Estimates from a network trained on simulations for known or invented materials

[ML-DFT-r2SCAN] AlGaN2(000-1)/HfNi2Ga interface: interfacial energy per unit area (γ_int) = 0.52 J m⁻²